Machine-learning estimates, not calculations

We ran ML-predicted r2SCAN+rVV10 on Zn(0001) [P6₃/mmc] on TlInSe₂(100) [I4/mcm] (remark: this method failed a lab check: work of separation) and found that its work of separation per unit area is 0.36 J m-2.
When PtSe₂(0001) [P3̄m1] on Y₂SiO₅(201̄) [C2/c] is calculated with ML-predicted r2SCAN+rVV10 (remark: this method failed a lab check: work of separation), the work of separation per unit area is 0.44 J m-2.
We ran ML-predicted r2SCAN+rVV10 on NdB₆(111) [Pm3̄m] on Au(111) [Fm3̄m] and found that its work of separation per unit area is 1.92 J m-2.
We ran ML-predicted r2SCAN+rVV10 on RuAl(110) on YTaO4(010) (M′-fergusonite structure) (remark: this method failed a lab check: a work of adhesion's change between two substrates) and found that its interface separation energy is 1.15 J m-2.
We ran ML-predicted r2SCAN+rVV10 on the Li₃PO₄(110) (lithiophosphate type)/W(110) interface (remark: this method failed a lab check: a work of adhesion's change between two substrates) and found that its interface separation energy is 0.6 J m-2.
When Ta₂Se(001) [P4/nmm] on Mg(0001) [P6₃/mmc] is calculated with ML-predicted r2SCAN+rVV10, the work of separation per unit area is 0.58 J m-2.
We ran ML-predicted r2SCAN+rVV10 on YIr₂(100) [Fd3̄m] on YP(100) [Fm3̄m] and found that its work of separation per unit area is 2.22 J m-2.
When NbGa₃(001) [I4/mmm] on LaPd₃(100) [Pm3̄m] is calculated with ML-predicted r2SCAN+rVV10, the work of separation per unit area is 3.47 J m-2.
When P63/mmc Zr2InN(0001) on P-3m1 Tm2O2S(0001) is calculated with ML-predicted r2SCAN+rVV10 (remark: this method failed a lab check: work of separation), the work of separation per unit area is 2.75 J m-2.
We ran ML-predicted r2SCAN+rVV10 on Sc₂Te₃(001) [Fddd] on CdSnAs₂(110) [I4̄2d] and found that its work of separation per unit area is 0.94 J m-2.
When K(110) [Im3̄m] on LuMg(110) [Pm3̄m] is calculated with ML-predicted r2SCAN+rVV10, the work of separation per unit area is 0.71 J m-2.
When TmIn₃(110) [Pm3̄m] on Er(101̄1) [P6₃/mmc] is calculated with ML-predicted r2SCAN+rVV10, the work of separation per unit area is 2.54 J m-2.
We ran ML-predicted r2SCAN+rVV10 on NbAs(001) [I4₁md] on Ba₂MgWO₆(100) [Fm3̄m] (remark: this method failed a lab check: work of separation) and found that its work of separation per unit area is 2.13 J m-2.
We ran ML-predicted r2SCAN+rVV10 on Lu(0001) [P6₃/mmc] on YGe₃(001) [Cmcm] and found that its work of separation per unit area is 2.66 J m-2.
We ran ML-predicted r2SCAN+rVV10 on CoPt(101) [P4/mmm] on GaAs(111)A [F4̄3m] (remark: this method failed a lab check: work of separation) and found that its work of separation per unit area is 1.93 J m-2.
We ran ML-predicted r2SCAN+rVV10 on CoGe₂(111) [Cmce] on MgSe(100) [Fm3̄m] (remark: this method failed a lab check: work of separation) and found that its work of separation per unit area is 0.5 J m-2.
When Ta(100) [Im3̄m] on Al₆Ge₅(112̄0) [R3̄c] is calculated with ML-predicted r2SCAN+rVV10 (remark: this method failed a lab check: work of separation), the work of separation per unit area is 3.94 J m-2.
When the TiC(001) (rock salt type)/Pb(111) interface is calculated with ML-predicted r2SCAN+rVV10 (remark: this method has passed no lab check, and failed one on pairs that react), the interface separation energy is 1.12 J m-2.
We ran ML-predicted r2SCAN+rVV10 on Pnma Cr3C(001) on P-3m1 HfSe2(0001) (remark: this method failed a lab check: work of separation) and found that its work of separation per unit area is 1.73 J m-2.
We ran ML-predicted r2SCAN+rVV10 on Fm-3m PmPo(100) on Pm-3m YbIn(111) and found that its work of separation per unit area is 1.34 J m-2.
When PdTe(101̄1) [P6₃/mmc] on TaSi₂(0001) [P6₄22] is calculated with ML-predicted r2SCAN+rVV10, the work of separation per unit area is 2.69 J m-2.
When the MgF₂(100) (rutile type)/Ca(111) interface is calculated with ML-predicted r2SCAN+rVV10 (remark: this method failed a lab check: a work of adhesion's change between two substrates), the interface separation energy is 0.49 J m-2.
We ran ML-predicted r2SCAN+rVV10 on LaRh₂(110) [Fd3̄m] on Pb₂O₃(100) [P2₁/c] (remark: this method failed a lab check: work of separation) and found that its work of separation per unit area is 2.42 J m-2.
We ran ML-predicted r2SCAN+rVV10 on the Pd-terminated PdCoO₂(0001) (delafossite type)/K(110) interface (remark: this method has passed no lab check, and failed one on pairs that react) and found that its interface separation energy is 1.43 J m-2.